Machine-learning estimates, not calculations

## rhombohedral LaAlO3 (R-3c), 1NN complex of one B atom in place of a host La atom with a single C atom replacing La
estimated HSE06 results
binding energy (positive if they attract) (Fermi level at the valence band's top): 0.65 eV